Estimates for ideal, clean interfaces

{"formula": "P63/mmc Os(0001) on Pbcn FeAl3Si2(110)", "xc": "ML-predicted r2SCAN+rVV10", "interfacial work of separation [J/m2]": 4.6}
{"formula": "Zn (0001) (P6_3/mmc) deposited on LaCd (110) (Pm-3m)", "xc": "ML-predicted r2SCAN+rVV10", "interfacial work of separation [J/m2]": 1.86}